## VRh2 (Immm), Rh–V exchange defect, charge: 0
ML-r²SCAN results
E_f (close antisite pair): 0.92 eV

## SbVS4 (P-6m2)
ML-r2SCAN+rVV10 results
E_form: -0.57 eV/atom

## glassy Si34.3Mg1.1O54.3N10.3
ML-HSE06 results
remark: a learned potential made the glass
estimated band gap including tail states: 5.01 eV

## monolayer PbI2 on Pt(100)
ML-r2SCAN+rVV10 results
Wad (unrelaxed): 1.54 J m⁻²

## LaPd3Ag2 (P6/mmm)
ML-r²SCAN results
E_form: -0.49 eV/atom

## RbCrP2O7 (P2_1/c)
ML-r2SCAN+U results
effective hole mass: 10.0 m₀

## BaIn21Ga2Ge16 (Pm-3m)
ML-r²SCAN results
estimated bandgap energy: 0.00 eV

## CsZnMoF6 (Imma)
ML-r2SCAN+U results
G: 23.9 GPa

## (1 1 3)-oriented Sc8Al7InPd8 surface (P4/mmm)
ML-r²SCAN results
work function: 3.94 eV

## ScRuGeIn (F-43m)
ML-r²SCAN results
G: 27.6 GPa

## Cd2S3 (Fdd2)
ML-HSE06 results
high-frequency dielectric constant ε∞: 5.34

## amorphous Fe66Al30Hf4 oxide
ML-r2SCAN+rVV10 results
remark: a learned potential made the glass
formation energy: -2.53 eV/atom

## amorphous N34Si66 at 2.551 g/cm³
ML-r2SCAN+rVV10 results
remark: a learned potential made the glass
formation energy: -0.43 eV/atom

## Ba3La2O6 (I4/mmm), Ba self-interstitial (Ba(i)), at the defect's most favorable μ limit
ML-r2SCAN with HSE06 band edges results
remark: further charges may be stable
energy of defect formation with the Fermi level at the gap centre: -0.52 eV

## CuCl(100) (F-43m)/WSi2(110) (I4/mmm) interface
ML-r2SCAN+rVV10 results
remark: this method failed a lab check
ideal work of separation (W_sep): 1.56 J m⁻²

## Sc5AsP5 (C2/m), (20-1) surface
ML-RPBE results
E_ads(N) from RPBE: 0.25 eV

## La2CoMnSn (R3m)
ML-r2SCAN+rVV10 results
G: 27.1 GPa

## (0 2 1)-oriented TiNb4Sb surface (Cmmm)
ML-r²SCAN results
work function: 3.83 eV

## CaV(CN)4·4H2O (C2/c)
ML-HSE06 results
estimated bandgap energy: 3.93 eV

## CuZnSiTaN4 (I-4)
ML-HSE06 with spin-orbit coupling where it matters, over all directions results
effective mass of electrons: 0.65 m₀

## LaCuF6 (R-3)
ML-r²SCAN results
effective hole mass: 16.7 m₀

## (10-11)-oriented HfRhGe surface (P-62m)
ML-RPBE results
E_ads(N) from RPBE: -1.24 eV

## Cd(0001)/ZrS2 monolayer junction
ML-r2SCAN+rVV10 with HSE06 band edges results
remark: this method failed a lab check
n-SBH: 0.27 eV

## amorphous Ca0.6La0.4O1.2 gate dielectric on 4H-SiC
ML-r2SCAN with hybrid band edges results
remark: a learned potential made the glass; this method failed a lab check
ΔEc (Ca0.6La0.4O1.2 minus 4H-SiC): -0.40 eV

## Au(001) on MgTiO3(0001) (ilmenite structure)
ML-r2SCAN+rVV10 results
remark: this method failed a lab check
separation work: 0.77 J m⁻²

## amorphous SiO2/HfO2 with an oxide layer of 75% La and 25% Ca
ML-r²SCAN results
remark: a learned potential made the glass; this method failed a lab check; the HfO2 is largely crystalline
change in threshold voltage: -0.736 V

## Nb (Im-3m), dilute Sc solute
ML-r²SCAN results
impurity solution energy relative to its pure element: 0.56 eV

## Rh3Cu2Al7 (R-3m)
ML-r²SCAN results
plasma frequency: 5.09 eV

## ZnInBO4 (Cmcm), (010) surface, from the bulk band edges
ML-HSE06 results
valence band maximum below the vacuum level: 8.68 eV

## (10-10)-oriented Na3CrS5 surface (P6_3/mcm)
ML-r²SCAN results
work function: 3.42 eV

## Sc4Nb2Pt (R-3m)
ML-r²SCAN results
G: 35.9 GPa

## HfPt3/4H-SiC(0001) metal-semiconductor junction
ML-r²SCAN results
interface energy: 1.45 J m⁻²